Estimates for ideal, clean interfaces

According to estimated r2SCAN+rVV10, P63mc InN(10-10) on top of Ibam SiSe2(010) has a work of separation of 0.36 J/m^2.
According to estimated r2SCAN+rVV10, Pm-3m ScAl3(110) on top of P42/nmc ZrO2(100) (remark: this method failed a lab check: work of separation) has a work of separation of 1.59 J/m^2.
At the estimated r2SCAN+rVV10 level, P-6m2 MoP(10-11) on Im-3m Na(110) shows a work of separation of 1.41 J/m^2.
At the estimated r2SCAN+rVV10 level, Fm-3m NdTe(100) on top of Pm-3m NdCd(100) shows a work of separation of 1.52 J/m^2.